Surrogate-model predictions

F on C's site next to Te on Si's site in 4H-SiC in P63mc was studied in ML-estimated HSE06 (remark: shallow levels aren't counted), where its trap depth Ec − Et (+2/+1) equals 1.57 eV.

Nb on Hf's site next to interstitial Fe in monoclinic HfO2 in P21/c was studied in estimated HSE06, where its pairing energy (Fermi level at the host's own trapped hole's level, positive = bound) equals -1.2 eV.

The manganese–strontium complex (Mnᵢ–Sr_Ga) in β-gallium oxide was studied in ML-HSE06 (remark: shallow levels aren't counted), where its trap level Et − Ev (+1/0) equals 3.04 eV.

Within ML-HSE06, the oxygen–lanthanum complex (Oᵢ–La_Mg) in B1 magnesium oxide is found to have a pairing energy (La_Mg⁺¹ + Oᵢ⁻² -> (La_Mg-Oᵢ)⁻¹, positive = bound) of 1.47 eV.